Formula; Theory; Remark; low-frequency dielectric constant
glassy SiSnOxNy (Si:Sn = 52:48, O:N = 50:50); ML-r2SCAN; a learned potential made the glass; 14.6
glassy MgOxNy (O:N = 54:46); ML-r2SCAN; a learned potential made the glass; 11.6
glassy Si0.76Ge0.2Sn0.04O2; ML-r2SCAN; a learned potential made the glass; 4.33
glassy Si-H-N (37 at.% H and 8 at.% N, balance Si, 2.383 g/cm3); ML-r2SCAN; a learned potential made the glass; 13.3
amorphous Zr80Ta20 oxide; ML-r2SCAN; a learned potential made the glass; 23.3
glassy Ta0.58Ti0.31Pb0.11O2.18; ML-r2SCAN; a learned potential made the glass; 22.5
amorphous Nb87Lu13 oxide; ML-r2SCAN; a learned potential made the glass; 21.3
glassy Si0.34As0.05Se0.45S0.16; ML-r2SCAN; a learned potential made the glass; 6.02
amorphous Zn32Al24Ni22Ga22 oxide; ML-r2SCAN; a learned potential made the glass; 11.0
glassy Ge0.65Al0.35O1.825; ML-r2SCAN; a learned potential made the glass; 7.19
glassy La0.63Sc0.37O1.5; ML-r2SCAN; a learned potential made the glass; 24.6
amorphous La56Ba37Si7 oxide; ML-r2SCAN; a learned potential made the glass; 20.9
glassy SiZrBOxNy (Si:Zr:B = 90:5:5, O:N = 26:74); ML-r2SCAN; a learned potential made the glass; 8.0
glassy In0.24Ge0.41Si0.35; ML-r2SCAN; a learned potential made the glass; 22.6
amorphous K35Se53S12; ML-r2SCAN; a learned potential made the glass; 10.4
amorphous Co41La36Hf23 oxide; ML-r2SCAN; a learned potential made the glass; 20.0
glassy Ge0.21As0.44Se0.35; ML-r2SCAN; a learned potential made the glass; 12.8
glassy In0.78Hf0.17Zn0.05O1.56; ML-r2SCAN; a learned potential made the glass; 17.0
glassy LaPOxNy (La:P = 69:31, O:N = 94:6); ML-r2SCAN; a learned potential made the glass; 18.7
amorphous Hf77Ta16Zr7 oxide; ML-r2SCAN; a learned potential made the glass; 19.7
glassy Ta0.84Sr0.16O2.26; ML-r2SCAN; a learned potential made the glass; 17.9
glassy W0.58B0.34Y0.08O2.37; ML-r2SCAN; a learned potential made the glass; 8.4
glassy HfMgOxNy (Hf:Mg = 81:19, O:N = 76:24); ML-r2SCAN; a learned potential made the glass; 20.6
glassy HfLuOxNy (Hf:Lu = 76:24, O:N = 50:50); ML-r2SCAN; a learned potential made the glass; 23.1
glassy Zr0.81La0.19O1.905; ML-r2SCAN; a learned potential made the glass; 24.4
amorphous La42Si23Lu21Ta14 oxide; ML-r2SCAN; a learned potential made the glass; 16.8
glassy Sb0.54P0.13Se0.33; ML-r2SCAN; a learned potential made the glass; 36.7
glassy Ag0.72Si0.17Te0.11; ML-r2SCAN; a learned potential made the glass; 19.7
glassy Ge0.63Te0.37O2; ML-r2SCAN; a learned potential made the glass; 10.5
glassy Ta0.49Si0.28Y0.23O2.13; ML-r2SCAN; a learned potential made the glass; 13.1
glassy Y0.46In0.22Ga0.2W0.12O1.68; ML-r2SCAN; a learned potential made the glass; 17.1
amorphous Bi59P41 oxide; ML-r2SCAN; a learned potential made the glass; 18.5